At the ML-r2SCAN+rVV10 with HSE06 band edges level, the Mg (0001)–monolayer ZrS₂ interface (remark: this method failed a lab check) shows an electron barrier of 0.34 eV.

At the ML-DFT-r2SCAN level, Sr2VO3(AsO4) [Cm] shows a static dielectric constant of 7.9.

At the ML-DFT-r2SCAN level, non-crystalline silicon tantalum titanium oxynitride (Si₀.₇₃Ta₀.₁₆Ti₀.₁₁O₁.₀₆₂N₀.₆₇₉) (remark: a learned potential made the glass) shows a formation energy of -2.11 eV/atom.

At the ML-r2SCAN+rVV10 with HSE06 band edges level, Pd(001) on Li2O(111) (antifluorite structure) shows an electron barrier of 4.75 eV.

At the ML-r2SCAN+rVV10 level, tetragonal Cu₂O₄Si [No. 122] shows a bulk modulus of 135 GPa.

According to ML-r2SCAN+rVV10, non-crystalline B₀.₃₆Ta₀.₃₅Zr₀.₂₉O₂ (remark: a learned potential made the glass) has a Young's modulus of 85 GPa.

At the ML-DFT-r2SCAN level, Cr dissolved in Ta at 600 K shows a free energy of segregation to grain boundaries of -0.62 eV.

According to ML-DFT-r2SCAN, orthorhombic Nb₆Ta₅Zn [No. 71] has a plasma frequency of 5.06 eV.

At the ML-RPBE level, a (010)-oriented orthorhombic Ag₅PtSc₆ surface [No. 65] shows an adsorption energy of O by RPBE of -2.59 eV.

At the ML model of a dielectric-dependent hybrid with spin–orbit coupling level, the junction between NaTaO₃ and AgTa₀.₂₅Nb₀.₇₅O₃, coherently strained to (001)-oriented K₀.₅Na₀.₅NbO₃ (remark: this method failed a lab check) shows an electron barrier from the first layer into the second of -0.88 eV.

According to ML-r2SCAN with hybrid band edges, an amorphous Al₀.₈Er₀.₂O₁.₅/GaN gate stack (remark: a learned potential made the glass; this method failed a lab check; 4f levels left out) has an electron barrier of 2.32 eV.

According to ML-r2SCAN+rVV10 with HSE06 band edges, the point defect v_S in monoclinic Cr₂FeS₃Se [No. 8] (growth conditions giving the lowest defect formation energy) (remark: further charges may be stable) has a formation energy with Fermi level in mid gap of 2.02 eV.

According to ML-DFT-r2SCAN, the interface between Lu₃Sn and amorphous HfO₂ (remark: a learned potential made the glass) has a unrelaxed work of separation of 3.52 J/m².

According to ML-DFT-r2SCAN, a (1̄12)-oriented triclinic Be₄CuIn₃Sb₄Te₅ surface [No. 1] has an ionization potential of 4.95 eV.

According to ML-DFT-r2SCAN, a-Co₀.₆₉B₀.₂Hf₀.₁₁ (remark: a learned potential made the glass) has a formation energy of -0.08 eV/atom.

At the ML-r2SCAN+rVV10 with HSE06 band edges level, a TiO₂ (112) (I4₁/amd)/InGaN₂ (100) [wurtzite (11-20)] heterostructure shows a valence offset (film less substrate) of -1.54 eV.

According to ML-DFT-HSE06, trigonal AlBi₃O₁₈Si₆ [No. 143] has an electronic permittivity of 3.04.

According to ML-DFT-HSE06, orthorhombic BCo₂NbO₆ [No. 62] has an electronic permittivity of 4.22.

At the ML model of a dielectric-dependent hybrid with spin–orbit coupling level, the junction between β-Al₁.₅In₀.₅O₃ and β-Al₀.₇₅Ga₁.₂₅O₃, coherently strained to (010)-oriented β-Al₀.₂₅Ga₁.₇₅O₃ (remark: this method failed a lab check) shows a hole barrier from the first layer into the second of -0.26 eV.

According to ML-DFT-r2SCAN, trigonal C₂Mg₈NO₉Ti₄ [No. 164] has a bulk modulus of 192 GPa.

According to ML-DFT-r2SCAN, an isolated Al solute atom in cubic Cu [No. 225] has a heat of solution from its element of -0.76 eV.

At the ML-r2SCAN+rVV10 level, triclinic C₃H₉Cl₄SSb [No. 2] shows a hole mass of 3.6 m_e.

According to ML-r2SCAN+rVV10 with HSE06 band edges, Cl on Se's site in Zn2SnSe4 [I-4] (remark: further charges may be stable) has a transition level above valence band (+1/0) of 1.38 eV.

According to ML-DFT-HSE06, the point defect Al_Ge in monoclinic ordered Ge₀.₄₃₇₅Si₀.₅₆₂₅ [No. 6] (remark: further charges may be stable) has a transition level above valence band (0/-1) of 0.01 eV.

According to ML-DFT-r2SCAN, a (110)-oriented cubic Ca₃Cd₂In₅Pd₃Rh₃ surface [No. 216] has an adsorption energy of S by r2SCAN of -2.23 eV.

At the ML-DFT-r2SCAN level, monoclinic Cu₃Mn₂Pt₄ [No. 12] shows a plasma frequency of 3.46 eV.

According to ML-DFT-r2SCAN, orthorhombic Al₆B₃InP₁₀ [No. 44] has an electronic permittivity by r2SCAN of 8.5.

According to ML-DFT-r2SCAN, trigonal GeSe₄TeW₂ [No. 143] has a shear modulus of 21.9 GPa.

At the ML-DFT-r2SCAN level, trigonal K₂S₁₈Sb₅Y₃ [No. 157] (at a temperature of 300 K) shows an isotopically pure lattice thermal conductivity of 0.76 W/(m K).

According to ML-DFT-r2SCAN, triclinic BaGa₄O₁₀Sr₃ [No. 1] has a mean lattice thermal conductivity with one isotope of each element at 300 K by the Boltzmann equation in r2SCAN of 1.40 W/(m K).

At the ML-DFT-r2SCAN level, tetragonal ordered CdTe₀.₂Se₀.₈ [No. 119] shows a mean lattice thermal conductivity with one isotope of each element at 300 K by the Boltzmann equation in r2SCAN of 3.6 W/(m K).

According to ML-DFT-PBEsol, hexagonal Au₁₄Mg₇Pd₂₄Zn [No. 189] has a formation energy of -0.35 eV/atom.